Zr3B2S2 (Cmmm), (010) surface
functional: ML-r²SCAN
energy of hydrogen adsorption with the regularized-restored SCAN (r²SCAN) functional: 0.4 eV

Zr15WRh16 (P-6m2), (10-10) surface
functional: an ML model of the study of adsorption in HSE06+D4 (starting from r²SCAN's structures)
N* adsorption energy ΔE_ads (hybrid DFT, HSE06+D4): -2.4 eV

O3 Pb1 Zr1 (Imma), (011) facet
functional: ML-BEEF-vdW, on RPBE's structures
CO adsorption energy (BEEF-vdW): -0.3 eV

Mg1 Ni4 Sc1 (F-43m), (111) facet
functional: ML-RPBE
RPBE adsorption energy of S: -2.6 eV

S5SiTe4 (C2/m), (001) surface
functional: ML-RPBE
RPBE adsorption energy of N: 1.7 eV

InTa4Se8 (R3m), (11-23) surface
functional: ML-RPBE
RPBE adsorption energy of N: -0.4 eV

Al2 C1 Rh1 Ta3 (Fd-3m), (100) facet
functional: ML-RPBE
RPBE adsorption energy of H: -0.9 eV

Ni6IrZn (P4/mmm), (201) surface
functional: an ML model of the study of adsorption in HSE06 (starting from r²SCAN+rVV10's structures)
E_ads of CO (HSE06): -2.0 eV

Co1 Ge3 Ti2 (Amm2), (001) facet
functional: ML-r²SCAN
OH adsorption energy (r2SCAN): -0.5 eV

B1 W3 (Cmcm), (010) facet
functional: an ML model of the study of adsorption in HSE06 (starting from r²SCAN's structures)
oxygen adsorption energy calculated with the HSE06 hybrid functional: -1.7 eV

CaY2Se3 (Immm), (010) surface
functional: ML-RPBE
DFT-RPBE OH adsorption energy: -1.3 eV

Cu1 Ir2 Mg1 (C2/m), (11-1) facet
functional: an ML model of the study of adsorption in HSE06 (starting from r²SCAN's structures)
E_ads of OH (HSE06): -0.7 eV

Mg2 Rb2 Rh3 (P21/c), (100) facet
functional: an ML model of the study of adsorption in HSE06+D4 (starting from r²SCAN's structures)
H* adsorption energy ΔE_ads (hybrid DFT, HSE06+D4): -0.6 eV

As1 Ce1 O3 (P21/m), (001) facet
functional: an ML model of the study of adsorption in HSE06 (starting from r²SCAN's structures)
sulfur adsorption energy calculated with the HSE06 hybrid functional: 0.5 eV

N4 O15 Rb1 Sc3 Zr2 (C2221), (110) facet
functional: an ML model of the study of adsorption in HSE06+D4 (starting from r²SCAN's structures)
H* adsorption energy ΔE_ads (hybrid DFT, HSE06+D4): -0.2 eV

Sn3O3S (P63/m), (0001) surface
functional: ML-RPBE
DFT-RPBE OOH adsorption energy: 4.2 eV